* In0.6875Ga0.3125As/In0.375Al0.625As0.5Sb0.5 heterojunction, strained to GaSb (001): ML-HSE06+SOC (remark: this method failed a lab check) conduction band step from In0.6875Ga0.3125As to In0.375Al0.625As0.5Sb0.5 1.02 eV
* trigonal CaZn2P2(0001) on a cubic FeSi(100) substrate: ML-r2SCAN+rVV10 (remark: this method failed a lab check) work of separation 2.09 J/m²
* Sr2SO5 in P1, no. 1: ML-r²SCAN static dielectric constant ε_0 8.4
* MoP2 (210) in Pnma, no. 62: ML-r2SCAN+rVV10 E_vac − E_F 4.89 eV
* amorphous Si43La26C19Al12 oxynitride with 44% N: ML-r2SCAN+rVV10 (remark: a learned potential made the glass) ρ 4.18 g/cm^3
* CaPtAuZn2 in P4/nmm: ML-r²SCAN ΔE_f -0.66 eV per atom
* amorphous Zn71Mo29 oxide: ML-r2SCAN with HSE06's shift (remark: a learned potential made the glass; this method failed a lab check) predicted Tauc band gap 3.62 eV
* Pd(110)/single-layer ZrSe3 junction: ML-r2SCAN+rVV10 with HSE06 band edges (remark: this method failed a lab check) electron Schottky barrier 0.39 eV